ML estimates for real and hypothetical materials.

ML-r2SCAN+rVV10 with HSE06 band edges gives P-31c Ti3O(0001) on P63/mmc InSe(0001) (remark: this method failed a lab check) a Schottky barrier Φ<sub>n</sub> of 0.6 eV.
ML-r²SCAN predicts that orthorhombic Nd<sub>2</sub>InAgIr<sub>2</sub> (space group Pnma) has a plasma frequency ω<sub>p</sub> of 2.9 eV.